Estimated by a model fitted to DFT

## I4/mmm La2BiO2(101) on I-42d CuGaS2(110)
ML-r2SCAN+rVV10 results
remark: this method failed a lab check: work of separation
work of separation per unit area: 0.81 J/m^2

## monoclinic TaON(100) on cubic Rb2PtCl6(111)
ML-r2SCAN+rVV10 results
work of separation per unit area: 0.28 J/m^2

## Pm-3m FeCo(110) on P42/mnm TaO2(100)
ML-r2SCAN+rVV10 results
work of separation per unit area: 2.09 J/m^2

## RuP$_2$ (010) (Pnnm) covered by FeAs$_2$ (001) (Pnnm)
ML-r2SCAN+rVV10 results
work of separation per unit area: 2.82 J/m^2

## ZrGeO$_4$ (001) (I4$_1$/a) covered by V$_3$Si (100) (Pm$\bar{3}$n)
ML-r2SCAN+rVV10 results
remark: this method failed a lab check: work of separation
work of separation per unit area: 2.59 J/m^2

## YP (100) (Fm$\bar{3}$m) covered by Ti (10$\bar{1}$1) (P6$_3$/mmc)
ML-r2SCAN+rVV10 results
work of separation per unit area: 2.54 J/m^2

## Pd (001) deposited on NiSi (210)
ML-r2SCAN+rVV10 results
remark: this method has passed no lab check, and failed one on pairs that react
interface separation energy: 4 J/m^2

## Ca$_3$SiO (110) (Pnma) covered by ZrTe (11$\bar{2}$0) (P$\bar{6}$m2)
ML-r2SCAN+rVV10 results
remark: this method failed a lab check: work of separation
work of separation per unit area: 1.29 J/m^2

## P4/mmm MnPd(110) on I41/amd HfSiO4(101)
ML-r2SCAN+rVV10 results
remark: this method failed a lab check: work of separation
work of separation per unit area: 1.29 J/m^2

## MgRh$_2$O$_4$ (110) (Fd$\bar{3}$m) covered by Ag$_2$SeO$_4$ (011) (Fddd)
ML-r2SCAN+rVV10 results
work of separation per unit area: 1.74 J/m^2

## P42/mnm GeO2(110) on Pnnm FeAs2(101)
ML-r2SCAN+rVV10 results
work of separation per unit area: 1.37 J/m^2

## LaYO$_3$ (001) (Pnma) covered by HoNiSb (110) (F$\bar{4}$3m)
ML-r2SCAN+rVV10 results
work of separation per unit area: 1.98 J/m^2